Machine-learning estimates for possibly hypothetical materials

crystalline Pt3Ti on amorphous HfSiO4 / ML-DFT-r2SCAN (remark: a learned potential made the glass; this method failed a lab check) / effective work function: 4.93 eV
In7AlP8 (space group F-43m), neutral Al vacancy, Al-rich / ML-r²SCAN+rVV10 / formation energy: 5.36 eV
crystalline Ir3Zr on top of SiO2 / ML-DFT-r2SCAN (remark: a learned potential made the glass; this method failed a lab check) / effective work function: 4.38 eV
amorphous Hf0.6Ge0.3La0.1O1.32N0.42 / ML-r²SCAN+rVV10 (remark: a learned potential made the glass) / density: 7.85 g/cm³
NaBa4Sr3Bi3Te3 (space group R3, No. 146), neutral Te monovacancy, at the Te-rich extreme / ML-r²SCAN+rVV10 / formation energy: 4.64 eV
Sc6Ge (001) surface (space group C2/m, No. 12) / ML-DFT-r2SCAN / work function: 3.44 eV
Ba2SrThZnTe8 (space group P6_322, No. 182) / ML-r²SCAN+rVV10 (remark: without LO-TO splitting) / highest zone-center phonon frequency: 194 cm-1
gadolinium fluoride (GdF3) (space group P-62c, No. 190) / ML-r²SCAN+U+rVV10 / shear modulus: 55 GPa
Cu2MoO4 (100) surface (space group Fd-3m, No. 227) / ML-DFT-PBEsol / surface energy: 0.45 J/m2
Ag(001)/rock salt-structured TiN(110) interface / ML-r²SCAN+rVV10 (remark: this method failed a lab check) / work of separation: 1.98 J/m²
amorphous Ge27Se42Sb31 / ML-r²SCAN+D3 (remark: a learned potential made the glass) / predicted gap without tail states: 1.23 eV
Dy9H11S8 (space group R-3m, No. 166) / ML-HSEsol / formation energy: -1.58 eV/atom
Y4TaBi3Se2 (space group P-3m1) / ML-r²SCAN+rVV10 / predicted band gap: 0.00 eV
SmZn2GaNi (space group P1, No. 1) / ML-DFT-r2SCAN / plasma frequency: 4.45 eV
RbSb2Cl7 (space group P-1) / ML-r²SCAN+rVV10 / mean electron effective mass: 1.59 m_e
K3Na12Gd3MgI18Cl8 (space group C2, No. 5) / ML-r²SCAN+rVV10 / hole mass: 2.92 m_e
amorphous SiO2–La2O3–Y2O3 (95.8 mol% SiO2, 2.1 mol% La2O3, 2.1 mol% Y2O3) / ML-DFT-r2SCAN (remark: a learned potential made the glass) / formation energy: -2.98 eV/atom
RuV3S8 (space group Imm2) / ML-r²SCAN+rVV10 / bulk modulus: 57 GPa
trigonal MgI2(0001) on orthorhombic PbO(100) / ML-r²SCAN+rVV10 with HSE06 band edges / valence offset (film less substrate): -1.14 eV
HfNb2C3 (space group I4/mmm, No. 139), neutral C monovacancy, at the C-rich extreme / ML-DFT-r2SCAN / formation energy: 0.19 eV
amorphous SiO2/HfO2 with an oxide layer of 75% C and 25% La / ML-DFT-r2SCAN (remark: a learned potential made the glass; this method failed a lab check; the HfO2 is largely crystalline) / threshold shift: -0.660 V
Y4CTeZn2 (space group Pm-3m, No. 221) / ML-DFT-HSE06 / predicted band gap: 0.00 eV
Mn4GeSe2 (space group I4/mmm, No. 139) / ML-DFT-HSE06 / predicted band gap: 1.51 eV
interface between Ti3Pd5 and AlGaN2(0001) / ML-r²SCAN with HSE06 band edges (remark: this method failed a lab check) / electron barrier: 1.28 eV